Properties predicted by machine learning for possibly hypothetical materials (not calculations).

We ran ML-r²SCAN on glassy P12Ge15As6Se67 (remark: a learned potential made the glass) and found that its static dielectric constant is 9.1.